According to ML-r2SCAN with HSE06 band edges, a La-on-Ag antisite in AgLaSe₂ in P3̄m1, No. 164 (at the defect's most favorable μ limit) (remark: further charges may be stable) has an energy of defect formation with the Fermi level at the gap centre of 1.7 eV. At the ML model of the study of a defect (r2SCAN, against HSE06's band edges) level, P incorporated on the N sublattice in Cl₂HLa₂N in Ibam, No. 72 (remark: further charges may be stable) shows a formation energy of the defect with the Fermi level at mid-gap, under growth conditions that favour it of 1.8 eV. At the ML-r2SCAN with HSE06 band edges level, C incorporated on the As sublattice in As₂La in Cc, No. 9 (at the defect's most favorable μ limit) (remark: further charges may be stable) shows an energy of defect formation with the Fermi level at the gap centre of 3.6 eV. According to ML-r2SCAN with HSE06 band edges, Mn incorporated on the In sublattice in FeIn₃P₄ in P4̄3m, No. 215 (at the defect's most favorable μ limit) (remark: further charges may be stable) has an energy of defect formation with the Fermi level at the gap centre of 0.7 eV. According to ML-r2SCAN with HSE06 band edges, Sr incorporated on the K sublattice in KLaP₂S₆ in P2₁/c, No. 14 (at the defect's most favorable μ limit) (remark: further charges may be stable) has an energy of defect formation with the Fermi level at the gap centre of 0.6 eV. According to ML-r2SCAN with HSE06 band edges, Al on La's site in LaAlO3 in Pnma (in the growth that favours it most) (remark: further charges may be stable) has an energy of defect formation with the Fermi level at the gap centre of 3.0 eV. At the ML-r2SCAN with HSE06 band edges level, an O vacancy in As₂O₇V in P2₁, No. 4 (at the defect's most favorable μ limit) (remark: further charges may be stable) shows an energy of defect formation with the Fermi level at the gap centre of 0.7 eV. According to ML-r2SCAN with HSE06 band edges, O incorporated on the As sublattice in As₂Li₈Te in I4₁md, No. 109 (at the defect's most favorable μ limit) (remark: further charges may be stable) has an energy of defect formation with the Fermi level at the gap centre of 1.7 eV. At the ML-r2SCAN with HSE06 band edges level, an O vacancy in AcGa₁₄LaO₂₄ in P1̄, No. 2 (at the defect's most favorable μ limit) (remark: further charges may be stable) shows an energy of defect formation with the Fermi level at the gap centre of -0.1 eV. According to ML-r2SCAN with HSE06 band edges, Li incorporated on the As sublattice in As₄AtKO₆ in P6/mmm, No. 191 (at the defect's most favorable μ limit) (remark: further charges may be stable) has an energy of defect formation with the Fermi level at the gap centre of 1.5 eV. According to ML-r2SCAN with HSE06 band edges, Br incorporated on the S sublattice in Na₂S₆Sc₂Te in C2/m, No. 12 (at the defect's most favorable μ limit) (remark: further charges may be stable) has an energy of defect formation with the Fermi level at the gap centre of 1.1 eV. According to ML-r2SCAN with HSE06 band edges, Li incorporated on the Pb sublattice in B₂CdO₆Pb in R3̄, No. 148 (at the defect's most favorable μ limit) (remark: further charges may be stable) has an energy of defect formation with the Fermi level at the gap centre of 4.1 eV. At the ML model of the study of a defect (r2SCAN, against HSE06's band edges) level, a H interstitial defect in CdCr₈S₄Se₁₂Zn₃ in P1̄, No. 2 (remark: further charges may be stable) shows a formation energy of the defect with the Fermi level at mid-gap, under growth conditions that favour it of 1.4 eV. At the ML-r2SCAN+rVV10 with HSE06 band edges level, a Pb vacancy in Ba₂CaPbSe₄ in P2/m, No. 10 (at the defect's most favorable μ limit) (remark: further charges may be stable) shows an energy of defect formation with the Fermi level at the gap centre of 0.3 eV. At the ML-r2SCAN with HSE06 band edges level, Sr incorporated on the Ag sublattice in Ag₃AsS₄ in Pmn2₁, No. 31 (at the defect's most favorable μ limit) (remark: further charges may be stable) shows an energy of defect formation with the Fermi level at the gap centre of 1.1 eV. At the ML model of the study of a defect (r2SCAN, against HSE06's band edges) level, a H interstitial defect in AlLaO₆SrTi in R3, No. 146 (remark: further charges may be stable) shows a formation energy of the defect with the Fermi level at mid-gap, under growth conditions that favour it of 1.1 eV.